Approximate values from a learned model (not first-principles results):

film of CuAu(101) on Al-terminated Ti<sub>2</sub>AlN(0001); ML-r²SCAN+rVV10 (remark: this method failed a lab check); interface separation energy 3.07 J m⁻²
amorphous Ge<sub>27</sub>Si<sub>7</sub>Se<sub>13</sub>S<sub>53</sub> (at.%); ML-r²SCAN+rVV10 (remark: a learned potential made the glass); mass per unit volume 2.83 g cm⁻³
SrGeO3/Ca0.5Pb0.5SnO3 on KTa0.5Nb0.5O3(001); an ML model of a dielectric-dependent hybrid+SOC (remark: this method failed a lab check); valence band offset E<sub>v</sub>(first layer) − E<sub>v</sub>(second layer) -0.59 eV
Pm-3n W(110) on Pca21 ZrO2(100), fit 4; ML-r²SCAN+rVV10 with HSE06 band edges (remark: this method failed a lab check); electron injection barrier 1.39 eV
Al<sub>x</sub>Ga<sub>1−x</sub>As (x = 0.0625)/In<sub>x</sub>Ga<sub>1−x</sub>As (x = 0.125) heterojunction on GaAs(001); ML-HSE06+SOC (remark: this method failed a lab check); conduction band offset E<sub>c</sub>(second layer) − E<sub>c</sub>(first layer) -0.18 eV
GeIn<sub>7</sub>IrO<sub>8</sub> (F-43m), point defect N<sub>O</sub>; ML-r²SCAN with HSE06 band edges (remark: further charges may be stable); ε(1+/0) − E<sub>v</sub> 0.32 eV
amorphous Ga<sub>5</sub>Ge<sub>39</sub>Te<sub>37</sub>Se<sub>19</sub> (at.%); ML-r²SCAN+D3 (remark: a learned potential made the glass); energy of formation -0.05 eV per atom
CuGaMn<sub>4</sub>S<sub>8</sub> (R-3); ML-r²SCAN (remark: without LO-TO splitting); highest Γ-point phonon frequency 348 1/cm